ML-r2SCAN+rVV10 gives monolayer SnSe2 on TiSe2 a work per unit area to rigidly separate the interface of 0.2 J/m².

ML-r2SCAN+rVV10 predicts that a W(100) contact to monolayer BiOCl has a work per unit area to rigidly separate the interface of 1.0 J/m².

ML-r2SCAN+rVV10 predicts that a Rh(100) contact to monolayer Sb2Te3 has a work per unit area to rigidly separate the interface of 3.1 J/m².

ML-r2SCAN+rVV10 predicts that a Ru(11-20) contact to monolayer Bi2Te3 has a work per unit area to rigidly separate the interface of 4.1 J/m².

ML-r2SCAN+rVV10 gives a Ti(11-20) contact to monolayer PtTe2 a work per unit area to rigidly separate the interface of 4.0 J/m².

ML-r2SCAN+rVV10 predicts that a V(110) contact to monolayer GaTe has a work per unit area to rigidly separate the interface of 1.4 J/m².

ML-r2SCAN+rVV10 predicts that monolayer GaTe on Y(0001) has a work per unit area to rigidly separate the interface of 3.0 J/m².

ML-r2SCAN+rVV10 gives a Ti3C2Cl2 contact to monolayer ZrS2 a work per unit area to rigidly separate the interface of 0.2 J/m².

ML-r2SCAN+rVV10 predicts that monolayer GaTe on PdTe2 has a work per unit area to rigidly separate the interface of 0.3 J/m².

ML-r2SCAN+rVV10 gives a Zr(0001) contact to monolayer α-In2Se3 (tetrahedral In down) a work per unit area to rigidly separate the interface of 5.8 J/m².

ML-r2SCAN+rVV10 predicts that a TiC(100) contact to monolayer WSSe (S side down) has a work per unit area to rigidly separate the interface of 0.4 J/m².

ML-r2SCAN+rVV10 predicts that an Ir(111) contact to monolayer WSSe (S side down) has a work per unit area to rigidly separate the interface of 1.2 J/m².

ML-r2SCAN+rVV10 gives a Mg(0001) contact to monolayer Bi2Se3 a work per unit area to rigidly separate the interface of 2.1 J/m².

ML-r2SCAN+rVV10 predicts that a TiS2 contact to monolayer ZrSe3 has a work per unit area to rigidly separate the interface of 0.3 J/m².

ML-r2SCAN+rVV10 predicts that monolayer α-In2Se3 (tetrahedral In down) on Sn(101) has a work per unit area to rigidly separate the interface of 0.3 J/m².

ML-r2SCAN+rVV10 predicts that a Co(10-10) contact to monolayer PdSe2 has a work per unit area to rigidly separate the interface of 3.6 J/m².